Estimated by a model fitted to DFT

Formula & Theory & Remark & Ideal work of separation [J m⁻²] \\
\hline
Os(0001) (P6$_{3}$/mmc) on top of SiO$_{2}$(10$\bar{1}$1) (P3$_{2}$21) & ML-estimated r2SCAN+rVV10 & this method failed a lab check: work of separation & 2.55 \\
P63/mmc Mo2GaC(0001) on P63/mmc K3Bi(10-10) & ML-estimated r2SCAN+rVV10 & this method failed a lab check: work of separation & 1.28 \\
ScPt$_{3}$(110) (Pm$\bar{3}$m) on top of CoPt(001) (P4/mmm) & ML-estimated r2SCAN+rVV10 & - & 4.43 \\
Bi(01$\bar{1}$2) (R$\bar{3}$m) on top of HfS$_{3}$(001) (P2$_{1}$/m) & ML-estimated r2SCAN+rVV10 & this method failed a lab check: work of separation & 0.28 \\
In(101)/SnO$_{2}$(100) interface & ML-estimated r2SCAN+rVV10 & this method failed a lab check: a work of adhesion's change between two substrates & 1.01 \\
YP(100) (Fm$\bar{3}$m) on top of TbAs(100) (Fm$\bar{3}$m) & ML-estimated r2SCAN+rVV10 & - & 1.64 \\
Ta$_{2}$Ni(110) (I4/mcm) on top of CdSe(10$\bar{1}$0) (P6$_{3}$mc) & ML-estimated r2SCAN+rVV10 & this method failed a lab check: work of separation & 2.4 \\
P-6m2 MoC(10-10) on Fm-3m NbN(100) & ML-estimated r2SCAN+rVV10 & - & 3.98 \\